crystal & symmetry & functional & remark & result \\
\hline
amorphous S-Se-Ge-La (30 at.% Se, 29 at.% Ge and 7 at.% La, balance S) & - & ML-r²SCAN with HSE06's shift & a learned potential made the glass; this method failed a lab check & estimated Tauc gap 1.9 eV \\
NiAl$_{2}$O$_{4}$ & Pnma & ML-HSEsol & - & estimated band gap 4.8 eV \\